# Machine-learning estimates for materials that may not exist (not first-principles results)

Compound	Method	Remark	Work of interfacial separation [J m-2]
rhombohedral Ga2O3(01-12)/rhombohedral Sb2Te3(0001)	ML-r2SCAN+rVV10	this method failed a lab check	0.40
monoclinic LuTaO4(010)/cubic PbSe(111)	ML-r2SCAN+rVV10	this method failed a lab check	0.23
Fm-3m VN(100) on Fm-3m GeTe(111)	ML-r2SCAN+rVV10	this method failed a lab check	0.70
rhombohedral Ni3Se2(10-11)/tetragonal Ca4Sb2O(001)	ML-r2SCAN+rVV10	this method failed a lab check	0.87
orthorhombic ThSe2(101)/tetragonal KInTe2(110), lattice match 2	ML-r2SCAN+rVV10	this method failed a lab check	0.31
P213 RhSi(100) on I-4 ZnGa2S4(100)	ML-r2SCAN+rVV10	this method failed a lab check	0.75
cubic NaF(100)/trigonal CaMg2Bi2(0001)	ML-r2SCAN+rVV10	this method failed a lab check	0.48
P63mc ZnO(10-10) on P42/mnm ZnF2(101), fit 3	ML-r2SCAN+rVV10	this method failed a lab check	1.27
cubic Cu3NbSe4(110)/trigonal La2O3(0001)	ML-r2SCAN+rVV10	this method failed a lab check	0.78
cubic NbRuSb(100)/hexagonal Ru(10-10)	ML-r2SCAN+rVV10	this method failed a lab check	4.22
cubic ZrMo2(111)/cubic Au(111)	ML-r2SCAN+rVV10	this method failed a lab check	4.06
hexagonal AuSn(10-11)/cubic SrSe(100)	ML-r2SCAN+rVV10	this method failed a lab check	0.78
cubic Sc3InN(110)/hexagonal WSe2(0001)	ML-r2SCAN+rVV10	this method failed a lab check	0.96
orthorhombic SrZnO2(001)/cubic TiN(100), lattice match 2	ML-r2SCAN+rVV10	this method failed a lab check	1.58
cubic NaCl(100)/cubic MgS(100), lattice match 2	ML-r2SCAN+rVV10	this method failed a lab check	0.32
TiSi2(001) [Cmcm]/SrZn2Sb2(10-11) [P-3m1], lattice match 2	ML-r2SCAN+rVV10	this method failed a lab check	0.95